These notes report only estimates from a machine-learned model of what the named methods would give, not calculations or measurements. Some random noise has been added.

For substitutional boron at an interface site in the Hf₂Cu (relaxed from COD 1524980)/Si(100) stack (remark: an idealized interface), the ML-estimated r²SCAN dopant segregation energy (positive if the dopant prefers the semiconductor interior to every interface site) is -1.6 eV.
Note that the ML-estimated HSE06 binding energy Eb (positive means attraction) for neutral defects for a tantalum interstitial defect complexed with a hafnium interstitial defect in GaSb (gallium antimonide) is 1.35 eV.
Result for Br on As's site next to Cl on As's site in zinc-blende AlAs (F-43m), ML-estimated HSE06 level, pair binding energy (neutral pair from neutral constituents, positive if bound): about -0.3 eV.
In the case of Cu(111) on B-terminated MgB₂(10-14) with an amount of oxygen equivalent to 0.56 ML trapped beneath the film (remark: not checked against measurements), the work of separation (relaxed separated slabs minus the joined interface, per unit area, with the impurity on its preferred side) from ML-estimated r²SCAN is 0.5 J/m^2.
In this work, the segregation energy per dopant atom for an extra cobalt atom between lattice sites at the Si(100) face beneath a layer of PtZn (remark: an idealized interface) at the ML-estimated r²SCAN level is about -1.8 eV.
ML-estimated HSE06 binding energy (neutral defects, positive if bound) for a complex of a C-site vacancy and As at the C position in 4H-SiC: 1.6 eV.
In this work, the work of adhesion (energy per area to part the interface into relaxed surfaces, leaving the impurity where the energy is lower) for a film of V(110) on V-terminated V₂AlC(0001) with boron at an areal density of 5.2 nm^-2 at the interface (remark: this method has passed no lab check, and failed one on pairs that react) at the ML-estimated r2SCAN+rVV10 level is 6.0 J/m^2.
If ML-estimated r²SCAN is used for interstitial gold at the interface of NiGe on Si(110) (remark: an idealized interface), the resulting dopant segregation energy (best interface site relative to the semiconductor interior, negative if the interface is preferred) is -2.8 eV.
Checked the ML-estimated r²SCAN segregation energy for the selenium-on-Si substitution at the interface of Si(100) with an overlayer of Nb₂O₅ (remark: an idealized interface; a learned potential made the glass) and got -1.9 eV.
For reference, the ML-estimated HSE06 binding energy E_b (positive means attraction) for neutral pair from neutral constituents for Sr on Ga's site next to interstitial vanadium in wurtzite GaN (P63mc) is 3.53 eV.
For reference, the ML-estimated r²SCAN segregation energy per dopant atom for the Pd/Si(111) heterointerface hosting the F_i defect (remark: an idealized interface) is -1.4 eV.
At the ML-estimated r²SCAN level, the solute segregation energy (energy with the dopant at its preferred interface site less that with it in the semiconductor) for the SrSi/SiGe(110) interface with an interstitial zirconium atom (remark: an idealized interface) is -2.33 eV.
Method: ML-estimated HSE06; property: binding energy (positive if they attract) (between neutral defects); structure: Re on Zn's site next to interstitial Mo in wurtzite ZnO (P63mc); value: 3.8 eV.
